Surrogate-model predictions

We ran ML-r2SCAN+rVV10 on the body-centered cubic Li(110)/rhombohedral AlF₃(101̄4) interface (remark: this method failed a lab check: work of separation) and found that its separation work is 1.25 J m⁻². We ran ML-r2SCAN+rVV10 on I4/mcm W2B(001) on Fd-3m YIr2(110) and found that its separation work is 5.4 J m⁻². We ran ML-r2SCAN+rVV10 on the body-centered cubic Na(100)/rhombohedral Ba₂NF(0001) interface (remark: this method failed a lab check: work of separation) and found that its separation work is 0.42 J m⁻². When the hexagonal TaSi₂(0001)/face-centered cubic Pt(111) interface is calculated with ML-r2SCAN+rVV10, the separation work is 5.43 J m⁻². When the rhombohedral Y₂C(0001)/ε-ZnO₂H₂(010) interface is calculated with ML-r2SCAN+rVV10 (remark: this method failed a lab check: work of separation), the separation work is 2.37 J m⁻². When the δ-TaNi₃(100)/hexagonal Na₃As(0001) interface is calculated with ML-r2SCAN+rVV10 (remark: this method failed a lab check: work of separation), the separation work is 1.19 J m⁻². When the body-centered cubic K(110)/rhombohedral Bi(011̄2) interface is calculated with ML-r2SCAN+rVV10, the separation work is 0.77 J m⁻². When P4/mmm TiAlN2(001) [rock salt (100)] on Pm-3m ZrIr3(111) is calculated with ML-r2SCAN+rVV10, the separation work is 3.59 J m⁻². When the pyrite-type PdAs₂(100)/tetragonal Ni₃P(110) interface is calculated with ML-r2SCAN+rVV10, the separation work is 1.97 J m⁻². We ran ML-r2SCAN+rVV10 on the monoclinic TiS₃(001)/monoclinic BiVO₄(010) interface and found that its separation work is 0.28 J m⁻². We ran ML-r2SCAN+rVV10 on the tetragonal Rb₂HgO₂(001)/orthorhombic Sr₂Sn(001) interface and found that its separation work is 0.53 J m⁻². When the Cd(0001)/CaSnO₃(001) interface is calculated with ML-r2SCAN+rVV10 (remark: this method failed a lab check: a work of adhesion's change between two substrates), the ideal work of separation (W_sep) is 0.81 J m⁻². We ran ML-r2SCAN+rVV10 on the loellingite FeAs₂(010)/hexagonal perovskite Ba₅Nb₄O₁₅(0001) interface and found that its separation work is 0.37 J m⁻². When the L12 Ni₃Si(100)/hexagonal Tc(0001) interface is calculated with ML-r2SCAN+rVV10, the separation work is 5.44 J m⁻². We ran ML-r2SCAN+rVV10 on the orthorhombic YSi(010)/cubic SrMg(110) interface and found that its separation work is 1.12 J m⁻². We ran ML-r2SCAN+rVV10 on the body-centered cubic K(100)/MgCu2-type YPt₂(110) interface and found that its separation work is 0.94 J m⁻². When the face-centered cubic Pb(111)/orthorhombic PtGeSe(010) interface is calculated with ML-r2SCAN+rVV10 (remark: this method failed a lab check: work of separation), the separation work is 0.92 J m⁻². We ran ML-r2SCAN+rVV10 on the β-Ta₂N(0001)/cubic LaH₂(111) interface and found that its separation work is 2.4 J m⁻². We ran ML-r2SCAN+rVV10 on the cubic Fe(111)/cubic Rb₂TeCl₆(111) interface (remark: this method failed a lab check: work of separation) and found that its separation work is 0.99 J m⁻². When I4/mcm RbN3(001) on P4mm BaTiO3(100) is calculated with ML-r2SCAN+rVV10, the separation work is 0.62 J m⁻². We ran ML-r2SCAN+rVV10 on the face-centered cubic Pd(111)/delafossite PtCoO₂(0001) interface and found that its separation work is 5.17 J m⁻². We ran ML-r2SCAN+rVV10 on the pyrite-type PdSb₂(110)/cubic Ir(110) interface and found that its separation work is 3.89 J m⁻². We ran ML-r2SCAN+rVV10 on the cubic TiC(100)/monoclinic HfTe₃(001) interface and found that its separation work is 0.68 J m⁻². When the NaCl-type GdSb(100)/rhombohedral CaCN₂(011̄2) interface is calculated with ML-r2SCAN+rVV10 (remark: this method failed a lab check: work of separation), the separation work is 0.77 J m⁻².